β-Al1.5In0.5O3/β-Al1.25Ga0.75O3 on β-Ga2O3(010); an ML model of a dielectric-dependent hybrid with spin–orbit coupling (remark: this method failed a lab check); electron barrier from the first layer into the second 0.49 eV
β-Al0.25In0.25Ga1.5O3/β-Al0.5Ga1.5O3 on β-Al2O3(−201); an ML model of a dielectric-dependent hybrid with spin–orbit coupling (remark: this method failed a lab check); electron barrier from the first layer into the second 0.34 eV
BaTiO3/LaScO3 on BaSn0.75Ge0.25O3(001); an ML model of a dielectric-dependent hybrid with spin–orbit coupling (remark: this method failed a lab check); electron barrier from the first layer into the second 2.78 eV
La0.5Y0.5Al0.75In0.25O3–Sr0.5Ba0.5TiO3 heterointerface, coherently strained to (001)-oriented YScO3; an ML model of a dielectric-dependent hybrid with spin–orbit coupling (remark: this method failed a lab check); electron barrier from the first layer into the second -2.99 eV